formula  symmetry  system  theory  remark  result
MgS0.9375Se0.0625/In0.1875Al0.8125As on InP(001)  -  -  ML-HSE06 + spin-orbit coupling  this method failed a lab check  valence-band offset (first layer minus the second layer) -2.0 eV
a-Si0.69Ge0.31O2  -  -  ML-r2SCAN+rVV10  a learned potential made the glass  density 2.7 g/cm^3
AlB2C4  C2/c, no. 15  -  ML-r²SCAN  -  compression modulus 174 GPa
Zn(AsF6)2 (zinc hexafluoroarsenate)  P21, no. 4  -  ML-r2SCAN+U+rVV10  -  estimated electronic band gap 5.4 eV
NdV3O9  P21/m  at 300 K  ML-r²SCAN  -  k_L (no isotope scattering) 2.5 W m⁻¹ K⁻¹
Hf3TiN2  P-3m1  -  ML-r²SCAN  -  compression modulus 182 GPa
Y5NbNi6  Immm, no. 71  -  ML-r²SCAN  -  estimated electronic band gap 0.0 eV
Ti2Zn3  I4/mmm, no. 139  -  ML-r²SCAN  -  G 56 GPa